# Learned estimates of DFT results

We ran ML-HSE06 on Na2Cu2HfSe4 (space group C2/m) and found that its estimated E_gap is 0.54 eV.